ML-r²SCAN predicts that Sr4Ca3Ag (P4/mmm) has a plasma frequency of 3.13 eV. ML-r²SCAN predicts that Sc2PS (P63/mmc) has a plasma frequency of 3.90 eV. ML-r²SCAN predicts that Zn2Al (#139) has a plasma frequency of 9.86 eV. ML-r²SCAN gives Fe3CoAl4 (#139) a plasma energy in r2SCAN of 2.97 eV. ML-r²SCAN gives Ir3Pd2La (#123) a plasma frequency of 4.76 eV. ML-r²SCAN predicts that Ba2V3Ag2 (#65) has a plasma frequency of 2.44 eV. ML-r²SCAN predicts that ZrGa6Ni3 (#1) has a plasma frequency of 3.52 eV. ML-r²SCAN predicts that Ga2Pt3AuIn2 (#156) has a plasma frequency of 6.08 eV. ML-r²SCAN gives Rb2Al2Cd17Pd (#225) a plasma frequency of 3.62 eV. ML-r²SCAN gives CaLi5 (#216) a plasma frequency of 5.06 eV. ML-r²SCAN gives In8Ga2Pb (#12) a plasma frequency of 6.66 eV. ML-r²SCAN gives ordered LaZr0.5Hf0.5P2 (#10) a plasma frequency of 4.54 eV. ML-r²SCAN predicts that Ta3B (#10) has a plasma frequency of 4.17 eV. ML-r²SCAN gives ZrTi2Nb6 (#10) a plasma frequency of 4.28 eV. ML-r²SCAN gives V7Fe9Sb8 (#216) a plasma frequency of 1.41 eV. ML-r²SCAN predicts that LaIr6B4 (#15) has a plasma frequency of 3.19 eV.